{"formula": "In", "sg": "I4/mmm", "case": "dilute W dopant", "xc": "ML-r2SCAN meta-GGA", "heat of solution from its element [eV]": 3.10}
{"formula": "HfGeO4", "sg": "I4_1md", "case": "Sb(Ge)", "xc": "ML-HSE06 hybrid DFT", "remark": "further charges may be stable", "transition level above valence band (+1/0) [eV]": 3.65}
{"formula": "P63/mmc Tl(10-11) on C2/c Pd5B2(201)", "xc": "ML-r²SCAN+rVV10", "remark": "this method failed a lab check", "work of separation [J/m²]": 2.13}
{"formula": "Cd0.6875Mg0.3125S0.4375Se0.5625/InAs0.8125P0.1875 on InP(001)", "xc": "ML-HSE06+SOC", "remark": "this method failed a lab check", "electron barrier from the first layer into the second [eV]": -0.40}
{"formula": "GaN covered by Al0.8Hf0.2O1.37N0.15", "xc": "ML-r²SCAN with hybrid band edges", "remark": "a learned potential made the glass; this method failed a lab check", "electron barrier [eV]": 2.25}
{"formula": "amorphous Sb81Sc19 oxynitride with 9% N", "xc": "ML-r2SCAN meta-GGA", "remark": "a learned potential made the glass", "formation energy [eV/atom]": -1.85}
{"formula": "Na10S3Br8N2Cl4", "sg": "I-4m2", "xc": "ML-r²SCAN+rVV10", "mean electron mass [m_e]": 5.2}
{"formula": "non-crystalline Al16.6Si9.5Nb9.2O60.1N4.5", "xc": "ML-r²SCAN+rVV10", "remark": "a learned potential made the glass", "formation energy [eV/atom]": -2.88}
{"formula": "LiRhIn3", "sg": "Cmcm", "xc": "ML-r²SCAN+rVV10, quasi-harmonic to first order", "mean linear thermal expansion at 300 K by r2SCAN [10⁻⁶/K]": 16.4}
{"formula": "NH4ReO4", "sg": "I4_1/a", "xc": "ML-r²SCAN+rVV10", "remark": "without LO-TO splitting", "top optical phonon [cm-1]": 3397}
{"formula": "Hf3Al3C(111) surface", "sg": "Fd-3m", "xc": "ML-r2SCAN meta-GGA", "surface energy [J/m2]": 1.80}
{"formula": "Au(110) (Fm-3m)/Ca3WO6(010) (P2_1/c) interface", "xc": "ML-r²SCAN+rVV10 with HSE06 band edges", "remark": "this method failed a lab check", "electron barrier [eV]": 1.53}
{"formula": "Pb3Sr electrode on HfSiO4, interfacial oxygen 4.5 nm⁻²", "xc": "ML-r2SCAN meta-GGA", "remark": "a learned potential made the glass; this method failed a lab check", "effective work function [eV]": 4.36}
{"formula": "NiAl(110) on PbF2(110) (fluorite structure)", "xc": "ML-r²SCAN+rVV10 with HSE06 band edges", "electron barrier [eV]": 2.05}
{"formula": "Sc3ZrN(001) surface", "sg": "Cm", "xc": "ML-r2SCAN meta-GGA", "work function [eV]": 3.59}
{"formula": "NbIr on AlN(000-1)", "xc": "ML-r2SCAN meta-GGA", "interface energy [J/m²]": 2.19}